Surrogate-model predictions for real and hypothetical materials:

(131) Fe2YN3 surface (C2/m), from the bulk band edges / ML-r2SCAN meta-GGA / ionization potential: 3.9 eV
(107) Ca3Ga2O6 surface (I4/mmm), from the bulk band edges / ML-HSE06 hybrid DFT / ionization potential: 5.3 eV
MgNiPdF6 (P-31c), (10-10) surface, from the bulk band edges / ML-r2SCAN+U / ionization potential: 7.3 eV
Na3F8 (P21/c), (10-1) surface, from the bulk band edges / ML-r2SCAN meta-GGA / ionization potential: 8.7 eV